These calculated values have been blurred a little, so none is exact

Formula & Case & Theory & Remark & Result \\
\hline
monoclinic HfO2 & Al_Hf-S_O complex & approximate HSE06 & a level of Al_Hf–S_O may be missing & transition level above valence band (+3/-1) 2.34 eV \\
wurtzite AlN & nearest-neighbor pair of interstitial N and a Hf atom occupying an Al site & approximate HSE06 & - & fixed-charge binding energy (q = 0) 1.55 eV \\